# Learned estimates of DFT results (not simulated directly)

With ML-r2SCAN+rVV10 shifted to the HSE06 gap, we obtain for hexagonal Cs2TaBr2Cl4 (P63cm) an index of refraction for c-polarized light (589 nm) of 1.81.